Estimates, from a fitted model

Each compound, then its ML-estimated formation energy [eV/atom]
TbSeBr | -2.1
Zn₆Tm₂Ce₂S₅O₇ | -2.4
Mo₃Na₂O₁₀ | -2.0
Mo₂Ho | -0.01
MgSr₂Si₂Se₇ | -1.4
Lu2Co2O5 | -2.7
KTiH2O4 | -2.1
CuSeO₄ | -0.8
Ba₃F₈ | -3.5
Cd₀.₉₂Mn₀.₀₈Se | -0.72
BiO₀.₁₁Se₀.₈₉I | -0.40
SrAsF₇ | -2.9
MnBaSe₃ | -1.3
Li₂Pr | -0.03
GaFeSc | -0.49
ErOF | -4.2